Estimates, from a fitted model

Table. ML-estimated Debye temperature [K].
La-Co-Al compound La3Co4Al13 = 440
CrSbTe3 = 178
BPtTb = 260
BaFe2Si2 (barium iron silicide) = 355
Cu3Ga2B2 (copper gallium boride) = 394
S0.15Li0.85 = 417
hexagonal CaPOs (P-6m2) = 332
Ni5Ge0.02B1.98C2.66 = 456